# Surrogate-model predictions (not simulated directly)

| Crystal | Method | Remark | Result |
|---|---|---|---|
| As7Sb22Te64S7 glass | ML-r2SCAN+D3 | a learned potential made the glass | predicted energy gap excluding band tails 0.9 eV |
| Si0.62Ta0.38O1.648N0.362 glass | ML-r2SCAN | a learned potential made the glass | predicted Eg (with band tails) 2.7 eV |
| Ge27Si11As22Se40 glass | ML-r2SCAN+D3 | a learned potential made the glass | predicted energy gap excluding band tails 1.5 eV |
| amorphous Ge17Si8Te67Se8 | ML-r2SCAN+D3 | a learned potential made the glass | predicted energy gap excluding band tails 1.0 eV |
| amorphous Se68Al32 oxide | ML-r2SCAN | a learned potential made the glass | predicted Eg (with band tails) 3.3 eV |
| 42.2Ta2O5·51.9SiO2·5.9Y2O3 glass | ML-r2SCAN | a learned potential made the glass | predicted Eg (with band tails) 3.8 eV |
| 62SiO2·38SrO glass | ML-r2SCAN | a learned potential made the glass | predicted Eg (with band tails) 4.3 eV |
| 78.9SiO2·8.1Ta2O5·13MgO glass | ML-r2SCAN | a learned potential made the glass | predicted Eg (with band tails) 3.9 eV |
| 77.3SiO2·16Y2O3·6.7Sc2O3 glass | ML-r2SCAN | a learned potential made the glass | predicted Eg (with band tails) 4.6 eV |
| Ge25As22Te8Se45 glass | ML-r2SCAN+D3 | a learned potential made the glass | predicted energy gap excluding band tails 1.4 eV |
| 46.6Al2O3·39.7TiO2·6.1La2O3·7.6SiO2 glass | ML-HSE06 | a learned potential made the glass | predicted Eg (with band tails) 4.6 eV |
| amorphous Si81S19 oxynitride with 38% N | ML-r2SCAN | a learned potential made the glass | predicted Eg (with band tails) 3.3 eV |
| Sb24Se59S17 glass | ML-r2SCAN+D3 | a learned potential made the glass | predicted energy gap excluding band tails 1.1 eV |
| Al6Ge22As14S58 glass | ML-HSE06 | a learned potential made the glass | predicted energy gap excluding band tails 2.7 eV |
| amorphous Y53Ti40Si7 oxide | ML-HSE06 | a learned potential made the glass | predicted Eg (with band tails) 4.5 eV |
| amorphous Ge24Si21Se27Te28 | ML-HSE06 | a learned potential made the glass | predicted energy gap excluding band tails 1.8 eV |
| Ti0.5Si0.28Y0.19Al0.03O0.945N0.63 glass | ML-r2SCAN | a learned potential made the glass | predicted Eg (with band tails) 2.2 eV |
| Si17As11Te31S41 glass | ML-HSE06 | a learned potential made the glass | predicted energy gap excluding band tails 2.1 eV |
| Ga11Si23Se49S17 glass | ML-HSE06 | a learned potential made the glass | predicted energy gap excluding band tails 2.7 eV |
| Ga24Te56S20 glass | ML-r2SCAN+D3 | a learned potential made the glass | predicted energy gap excluding band tails 1.1 eV |
| amorphous Si70Co27La3 oxide | ML-r2SCAN | a learned potential made the glass | predicted Eg (with band tails) 3.4 eV |
| amorphous Al55Ta36Ti5Si4 oxide | ML-r2SCAN | a learned potential made the glass | predicted Eg (with band tails) 3.6 eV |
| amorphous Ga13Ge14Si7S63Se3 | ML-r2SCAN+D3 | a learned potential made the glass | predicted energy gap excluding band tails 2.2 eV |
| Ga9Sb18Se73 glass | ML-HSE06 | a learned potential made the glass | predicted energy gap excluding band tails 1.5 eV |